Neural-network predictions for known or invented materials

When AgSn2Zr2 in C2/m is calculated with ML-r2SCAN, the plasma energy is 2.64 eV.
When the (001) surface of ordered Ba0.25Ca0.75CoC in P4_2/mmc is calculated with ML-RPBE, the Ead of N using RPBE is -0.19 eV.
We ran ML-r2SCAN on a-Si0.65Ta0.28Ti0.07O2.14 (remark: a learned potential made the glass) and found that its estimated Eg including tail states is 3.85 eV.
We ran ML-r2SCAN+rVV10 with HSE06 band edges on PbZrO3(001) (Pbam)/BaZnF4(010) (Cmc2_1), lattice match 2 and found that its hole barrier from PbZrO3 into BaZnF4 is 3.25 eV.
When a neutral strontium-site vacancy in Cu2NiSr3 in Pbca (strontium-rich environment) is calculated with ML-r2SCAN, the ΔEf is 1.59 eV.
When AlGa3HfMgS6Se2 in C2 is calculated with ML-r2SCAN+rVV10, the E_form is -1.11 eV per atom.
When ordered Mg2.5Zn0.5B4 in P-6m2 is calculated with ML-PBEsol, the ρ(300 K) is 9.1 micro-ohm cm.
We ran ML-r2SCAN+rVV10 with HSE06 band edges on tin on the arsenic site in As4Ba2Ca in Fdd2 (at the allowed chemical potentials that minimize its formation energy) (remark: further charges may be stable) and found that its midgap formation energy is 1.30 eV.
When a-Bi0.51Al0.49Ox is calculated with ML-r2SCAN+rVV10 (remark: a learned potential made the glass), the energy of formation ΔEf is -2.24 eV per atom.
When V(110) in contact with GaPO4(01−12) is calculated with ML-r2SCAN+rVV10 with HSE06 band edges, the Schottky barrier Φn is 2.31 eV.
When the (10-11) surface of Y4Pt2Zn in R-3m is calculated with ML-r2SCAN, the E_surf is 1.13 J/m2.
We ran ML-r2SCAN+rVV10 with HSE06 band edges on the 1L InSe/Cu3Au(111) interface (remark: this method failed a lab check) and found that its Schottky barrier Φn is 0.28 eV.
When O vacancy in SO3 in R-3c is calculated with ML-DD-RSH-CAM (remark: further charges may be stable), the transition level ε(0/-1) measured from the VBM is 4.17 eV.
We ran ML-r2SCAN on AgNSm3 in Imma and found that its B0 is 82 GPa.
We ran ML-r2SCAN on Dy2O7Sn2 in Fd-3m and found that its B0 is 192 GPa.
When C/Bi site exchange in BiCNb2 in P6_3/mmc (charge: 0) is calculated with ML-r2SCAN, the energy cost of swapping two nearby atoms is 4.50 eV.